Properties predicted by machine learning (not simulated directly).

Calculations on a film of Al (110) [Fm-3m] on Nb2O5 (100) [C2/c] with ML-r2SCAN+rVV10 (remark: this method failed a lab check) yield a work of separation of 1.39 J/m².